| Crystal | Theory | Remark | n-type SBH [eV] |
|---|---|---|---|
| AuIn$_2$(111)/single-layer SnS junction | ML-r2SCAN+rVV10 with HSE06 band edges | this method failed a lab check | 0.83 |
| Pd(100)/single-layer MoTe$_2$ junction | ML-r2SCAN+rVV10 with HSE06 band edges | this method failed a lab check | 0.86 |
| Sb(01$\bar{1}$2)/single-layer SnO junction | ML-r2SCAN+rVV10 with HSE06 band edges | this method failed a lab check | 1.90 |
| VTe$_2$/single-layer InSe junction | ML-r2SCAN+rVV10 with HSE06 band edges | this method failed a lab check | 0.78 |
| Ru(10$\bar{1}$1)/single-layer arsenene junction | ML-r2SCAN+rVV10 with HSE06 band edges | this method failed a lab check | 0.92 |
| Fe(110)/single-layer Bi$_2$Se$_3$ junction | ML-r2SCAN+rVV10 with HSE06 band edges | this method failed a lab check | -0.59 |
| HfSiS/single-layer PtSe$_2$ junction | ML-r2SCAN+rVV10 with HSE06 band edges | this method failed a lab check | 0.76 |
| Pb(110)/single-layer SnSe$_2$ junction | ML-r2SCAN+rVV10 with HSE06 band edges | this method failed a lab check | 0.05 |
| VSe$_2$/single-layer BiOBr junction | ML-r2SCAN+rVV10 with HSE06 band edges | this method failed a lab check | 0.34 |
| Ti$_2$CCl$_2$/single-layer SnSe$_2$ junction | ML-r2SCAN+rVV10 with HSE06 band edges | this method failed a lab check | 0.20 |
| monolayer α-In2Se3 (octahedral In down) on Ru(11-20) | ML-r2SCAN+rVV10 with HSE06 band edges | this method failed a lab check | -0.05 |
| ZrTe$_2$/single-layer h-BN junction | ML-r2SCAN+rVV10 with HSE06 band edges | this method failed a lab check | 3.85 |
| NbS$_2$/single-layer MoTe$_2$ junction | ML-r2SCAN+rVV10 with HSE06 band edges | this method failed a lab check | 1.41 |
| monolayer α-In2Se3 (octahedral In down) on NbC(100) | ML-r2SCAN+rVV10 with HSE06 band edges | this method failed a lab check | -0.53 |
| TiS$_2$/single-layer PdSe$_2$ junction | ML-r2SCAN+rVV10 with HSE06 band edges | this method failed a lab check | 1.77 |
| Al(110)/single-layer α-In$_2$Se$_3$ (tetrahedral In down) junction | ML-r2SCAN+rVV10 with HSE06 band edges | this method failed a lab check | 0.15 |